Neural-network predictions (not first-principles results).

Task: estimate the ML-r2SCAN result for Sr10V6O25 in P-3.
Answer: ab-plane effective electron mass 19.0 m₀

Q: What does ML-r2SCAN give for Ba3V2O7 in P-3?
A: The ab-plane effective electron mass is 5.7 m₀.

Task: estimate the ML-r2SCAN result for Ca3SnSe4 in P4/mmm.
Answer: ab-plane effective electron mass 0.101 m₀

Q: What does ML-r2SCAN give for AuCu7S4 in R3m?
A: The ab-plane effective electron mass is 0.41 m₀.

Q: What does ML-r2SCAN+rVV10 give for Sr2PoCl2 in P-3m1?
A: The ab-plane effective electron mass is 0.42 m₀.

Q: What does ML-r2SCAN+rVV10 give for Hg2MnBr6 in P-31m?
A: The ab-plane effective electron mass is 0.33 m₀.

Task: estimate the ML-r2SCAN+rVV10 result for Na2HfSb2 in P-3m1.
Answer: ab-plane effective electron mass 0.43 m₀

Q: What does ML-r2SCAN give for CdSnAs2 in I-42d?
A: The ab-plane effective electron mass is 0.036 m₀.

Q: What does ML-r2SCAN give for CaAuHf(PO4)3 in R3c?
A: The ab-plane effective electron mass is 6.7 m₀.

Task: estimate the ML-r2SCAN+rVV10 result for SrAgP in P6_3/mmc.
Answer: ab-plane effective electron mass 0.283 m₀

Q: What does ML-r2SCAN give for Sr2Ga27BiO44 in P63/mmc?
A: The ab-plane effective electron mass is 0.36 m₀.

Task: estimate the ML-r2SCAN result for MgRuNbO6 in P312.
Answer: ab-plane effective electron mass 4.7 m₀

Task: estimate the ML-r2SCAN result for LuZr3F15 in R-3c.
Answer: ab-plane effective electron mass 14.9 m₀

Task: estimate the ML-r2SCAN result for RbNa2TcO4 in I-42m.
Answer: ab-plane effective electron mass 2.62 m₀

Task: estimate the ML-r2SCAN result for Li2KTiOF5 in I4mm.
Answer: ab-plane effective electron mass 16.7 m₀

Task: estimate the ML-r2SCAN result for Gd3CoSbS7 in R-3c.
Answer: ab-plane effective electron mass 6.9 m₀

Task: estimate the ML-r2SCAN result for Fr2NaFeH6 in P-3m1.
Answer: ab-plane effective electron mass 3.6 m₀

Q: What does ML-r2SCAN give for Cs3AgW2O8 in P-3m1?
A: The ab-plane effective electron mass is 1.15 m₀.

Task: estimate the ML-r2SCAN result for RbLiCuF6 in P312.
Answer: ab-plane effective electron mass 21.8 m₀

Task: estimate the ML-r2SCAN+rVV10 result for VHSe2 in R3m.
Answer: ab-plane effective electron mass 0.94 m₀

Q: What does ML-r2SCAN+rVV10 give for CsHg3S2 in P-3m1?
A: The ab-plane effective electron mass is 0.41 m₀.

Q: What does ML-r2SCAN+rVV10 give for Rb2Na2ZnBi2 in R-3m?
A: The ab-plane effective electron mass is 0.177 m₀.

Q: What does ML-r2SCAN give for NaBa3NbO6 in R-3c?
A: The ab-plane effective electron mass is 1.77 m₀.

Task: estimate the ML-r2SCAN result for BaAs2O6 in P-31m.
Answer: ab-plane effective electron mass 0.44 m₀